Estimates for ideal, clean interfaces

{"formula": "Y2C(0001) on top of Zn(0001)", "xc": "surrogate r2SCAN+rVV10", "work of separation W_sep [J m-2]": 2.21}